Properties predicted by machine learning for possibly hypothetical materials:

We ran ML-r2SCAN+U on K₂SeCr₄O₁₄·2H₂O [P1̄, #2] and found that its rigidity modulus is 11.7 GPa.
We ran an ML model of a dielectric-dependent hybrid with spin–orbit coupling on the La₀.₅Y₀.₅Al₀.₅In₀.₅O₃–CaZr₀.₅Ge₀.₅O₃ heterointerface, pseudomorphic on NdScO₃(001) (remark: this method failed a lab check) and found that its conduction band offset (CaZr₀.₅Ge₀.₅O₃ relative to La₀.₅Y₀.₅Al₀.₅In₀.₅O₃) is -0.20 eV.
We ran ML-PBEsol on La2Zn6Ga3 [P-62m] and found that its heat of formation is -0.40 eV/atom.
When the (10-14) surface of NdSiC6 [P6/mmm] is calculated with ML-r2SCAN+rVV10, the surface energy σ is 0.78 J m⁻².
We ran ML-r²SCAN on GaSrSc₂O₅ [Ima2, #46] (300 K) and found that its isotopically pure κ_ph is 3.6 W/(m·K).
We ran ML-r2SCAN+U on Rh₂Mn₂MgO₈ [Imm2, #44] and found that its bulk modulus B_0 is 145 GPa.
When Fe₃B₂ [Immm, #71] is calculated with ML-r²SCAN, the ħω_p is 4.76 eV.
When PbHfO3/Ba0.5Pb0.5TiO3 on Ba0.5Pb0.5TiO3(001) is calculated with an ML model of a dielectric-dependent hybrid with spin–orbit coupling (remark: this method failed a lab check), the valence band offset (PbHfO₃ relative to Ba₀.₅Pb₀.₅TiO₃) is -0.06 eV.
When a-ZrO₂ with a crystalline NbZrN₂ overlayer is calculated with ML-r²SCAN (remark: a learned potential made the glass; this method failed a lab check), the metal gate effective work function is 3.52 eV.
When amorphous Zn61W16Ga12Sn11 oxide is calculated with ML-r2SCAN+rVV10 (remark: a learned potential made the glass), the Young's modulus is 85 GPa.
We ran an ML model of a dielectric-dependent hybrid with spin–orbit coupling on the LaGa₀.₅Sc₀.₅O₃–YScO₃ heterointerface, pseudomorphic on KNbO₃(001) (remark: this method failed a lab check) and found that its valence band offset (LaGa₀.₅Sc₀.₅O₃ relative to YScO₃) is -0.04 eV.
When the point defect Zn(V) in V₂ZnO₄ [Fd3̄m, #227] is calculated with ML-HSE06 (remark: further charges may be stable), the trap level E_t − E_v (0/+) is 0.22 eV.
When Re₃Eu₅TbBa₂O₁₈ [Fm3̄m, #225] is calculated with ML-r²SCAN (remark: 4f levels left out), the predicted E_gap is 0.00 eV.
When a (001)-oriented MnMgCs₂F₆ surface [P2₁/c, #14] is calculated with ML-r2SCAN+U, the surface energy σ is 0.37 J m⁻².
We ran ML-HSE06 with spin–orbit coupling on InAs/In0.4375Al0.1875Ga0.375As on InP(001) (remark: this method failed a lab check) and found that its valence band offset (InAs relative to In₀.₄₃₇₅Al₀.₁₈₇₅Ga₀.₃₇₅As) is 0.23 eV.
We ran ML-r²SCAN on the (201) surface of Ti2Ni8Ga3Zn2Ge [P4mm] and found that its surface energy σ is 1.68 J m⁻².